Estimated by a model fitted to DFT

At the ML-estimated HSE level, a defect pair of Fe incorporated on the Hf sublattice and Sn incorporated on the Hf sublattice in monoclinic hafnium(IV) oxide (P21/c) (remark: shallow levels aren't counted) shows a transition level above valence band (-2/-4) of 4.87 eV.